Estimates, from a fitted model

Columns: ML-estimated bandgap [eV]; ML-estimated elastic modulus E [GPa]
Gd₀.₉₈Eu₀.₀₀₉Mn₀.₀₀₁Tb₀.₀₁AlO₃ is 6.95 297
BClO is 7.81 19.6
Cs₄BiAu₃Se₄.₉Ga₂.₁ is 1.55 25.8
ClO₃F is 7.65 14.0
BaHgSiSe₄ is 2.71 40.5
SiTaN3 is 2.70 266
MnTe₁.₈₂₃₆S₀.₀₅₆₄ is 0.78 59
La3BS3O3 is 2.66 101